{"formula": "a-Zn0.86C0.14 (density 2.424 g/cm³)", "xc": "ML-r2SCAN+rVV10", "remark": "a learned potential made the glass", "elastic modulus (E) [GPa]": 107}